{"formula": "film of tetragonal ZnCN2 (110) on cubic BaZrO3 (110)", "xc": "ML-r²SCAN+rVV10", "remark": "this method failed a lab check", "work of separation [J/m²]": 1.2}
{"formula": "film of TiSi2 (021) [Cmcm] on fcc Cu (100), coincidence cell 4", "xc": "ML-r²SCAN+rVV10", "remark": "this method failed a lab check", "work of separation [J/m²]": 3.0}
{"formula": "Fm-3m NaBr(100) on Fm-3m Pd(110)", "xc": "ML-r²SCAN+rVV10", "remark": "this method failed a lab check", "work of separation [J/m²]": 1.0}
{"formula": "film of orthorhombic AlInN2 (010) [wurtzite (10-10)] on hexagonal BeO (10-10)", "xc": "ML-r²SCAN+rVV10", "remark": "this method failed a lab check", "work of separation [J/m²]": 1.0}